Surrogate-model predictions

We ran estimated hybrid DFT (HSE06) on interstitial Co next to interstitial N in monoclinic HfO2 [P21/c] (remark: shallow levels aren't counted) and found that its transition level above valence band (+4/+3) is 1.45 eV.